Output of a DFT surrogate for possibly hypothetical materials (not first-principles results):

When the (331) surface of LaAsH2S2O2 (space group C2/c) is calculated with ML-r²SCAN+rVV10, the E_vac − E_VBM is 5.56 eV.
When Ag₃Sn in contact with AlN(101̄0) is calculated with ML-r²SCAN with HSE06 band edges (remark: this method failed a lab check), the n-SBH is 2.87 eV.
When Ta(110) on a ScPO₄(100) substrate is calculated with ML-r²SCAN+rVV10 with HSE06 band edges, the n-SBH is 1.90 eV.
When interstitial H in ZnGeN2 (space group I-42d) (in the growth that favours it most) is calculated with ML-r²SCAN with HSE06 band edges (remark: further charges may be stable), the formation energy (E_F = E_g/2) is 1.15 eV.
When the strontium iridium vanadium oxide SrIrVO₆ (space group P4̄, #81) is calculated with ML-HSE06, the high-frequency dielectric constant is 5.66.
We ran ML-r2SCAN on Al4 La2 Si3 Y1 (space group R3̄m, #166) and found that its ΔE_f is -0.58 eV atom⁻¹.
When a (114)-oriented surface of scheelite-type NaBiMo₂O₈ (space group I4̄, #82) is calculated with ML-r²SCAN+rVV10, the surface energy σ is 0.66 J m-2.
We ran ML-r²SCAN+rVV10 with HSE06 band edges on Co(0001) on a HfSiO₄(101) substrate and found that its n-SBH is 3.73 eV.